This document contains no calculations or measurements, only machine-learned estimates of what each named method would give. Some random noise has been added.

Using estimated r2SCAN+rVV10, we find that the relaxed interfacial work of separation for CoAl(110)/TiC(001) (rock salt structure) with 1.8 atoms/nm² of H between film and substrate (remark: this method has passed no lab check, and failed one on pairs that react) is about 2.4 J/m².
For a system consisting of the Mo(110)/tetragonal zirconia-type HfO2(101) stack with Al at a coverage of 0.44 ML between the layers (remark: this method failed a lab check: a work of adhesion's change between two substrates), the estimated r2SCAN+rVV10 relaxed work of adhesion is 1.4 J/m².
[estimated r2SCAN] The work of separation for K(110)/molybdenum disilicide-type WSi2(001) with 1.1e15 Ti atoms per square centimetre between film and substrate (remark: not checked against measurements) is 0.7 J/m2.
For reference, the estimated r2SCAN+rVV10 work of adhesion (energy per area to part the interface into relaxed surfaces, leaving the impurity where the energy is lower) for Ir(111) on TiO2(101) (rutile structure) with 0.33 ML of N between them (remark: this method failed a lab check: a work of adhesion's change between two substrates) is 0.6 J/m2.
Estimated r2SCAN predicts the relaxed work of separation for NiAl(110) in contact with rutile-type MgF2(100) across an interface containing 5.0e14 atoms/cm² of S (remark: not checked against measurements) to be about 0.0 J/m².
Turning to the Cu(001)/ζ-Fe2N-type V2C(111) interface with Zr impurities at 2.2e14 cm⁻² (remark: this method has passed no lab check, and failed one on pairs that react), the estimated r2SCAN+rVV10 relaxed separation work amounts to 3.82 J/m².
Result for the Sn(100)/B-ended aluminium diboride-type ScB2(11-21) junction incorporating S at a dose of 1.3e15 cm^-2 (remark: this method has passed no lab check, and failed one on pairs that react), estimated r2SCAN+rVV10 level, relaxed work of separation (cost per unit area of detaching the film, with the impurity on the more favourable face): 0.8 J/m².
Estimated r2SCAN+rVV10 interfacial work of separation for the Ir(111)/Al-ended 312 MAX-type Ti3AlC2(0001) interface after the addition of Al at a coverage of 3/4 ML (remark: this method has passed no lab check, and failed one on pairs that react): 2.67 J/m².
If you need the relaxed separation work (lower of the values for leaving the impurity on the film or on the substrate) for the interface between Ir(111) and SrO(110) (rock salt structure) containing Cl at a dose of 1.2e15 cm^-2 (remark: not checked against measurements), estimated r2SCAN gives about 0.9 J/m².
The table lists the estimated r2SCAN+rVV10 relaxed work of separation (cost per unit area of detaching the film, with the impurity on the more favourable face) for the K(110)/C-ended ζ-Fe2N-type W2C(110) boundary decorated with H at 0.50 monolayer coverage (remark: this method has passed no lab check, and failed one on pairs that react) as 1.5 J/m².
In estimated r2SCAN, the work of separation (relaxed separated slabs minus the joined interface, per unit area, with the impurity on its preferred side) associated with an interface holding a sheet density of 1.3e15 P atoms per cm² between Cd(0001) and Mo-ended cubic perovskite-type SrMoO3(001) (remark: not checked against measurements) is about 0.5 J/m².
For the work of separation for Na(110)/corundum-type Al2O3(0001) with O impurities at 7.2e14 cm⁻² between film and substrate (remark: this method failed a lab check: a work of adhesion's change between two substrates), the estimated r2SCAN+rVV10 value is 2.6 J/m2.
Applied to fluorite-type NiSi2(110) covered first with F impurities at 1.3e15 cm⁻² and then with In(101) (remark: this method has passed no lab check, and failed one on pairs that react), estimated r2SCAN+rVV10 gives the interfacial work of separation as 0.60 J/m².
Property: relaxed adhesion energy (work per area to split the interface, minimized over which surface keeps the impurity); system: the CuPd(110)/rutile-type GeO2(110) boundary decorated with S impurities at 1.9e14 cm⁻² (remark: this method failed a lab check: a work of adhesion's change between two substrates); estimated r2SCAN+rVV10 value: about 0.93 J/m².
With exchange and correlation described by estimated r2SCAN+rVV10, the relaxed adhesion energy (work per area to split the interface, minimized over which surface keeps the impurity) for a layer of Ir(001) on a substrate of Pd2Si(10-11) (Fe2P structure) with Si at an areal density of 9.4 nm^-2 sandwiched between them (remark: this method has passed no lab check, and failed one on pairs that react) is about 2.8 J/m2.
As for CoAl(110) on Ta-ended tungsten carbide-type TaN(10-11) with O at a dose of 1.3e15 cm^-2 between them (remark: not checked against measurements), the work of adhesion (energy per area to part the interface into relaxed surfaces, leaving the impurity where the energy is lower) with estimated r2SCAN comes out at about 1.5 J/m².
Within the estimated r2SCAN+rVV10 approximation, the relaxed work of separation for the Ag(111)-on-Nb2O5(111) (B-type pentoxide structure) interface carrying H at an areal density of 11.9 nm^-2 (remark: this method failed a lab check: a work of adhesion's change between two substrates) takes the value 0.59 J/m2.
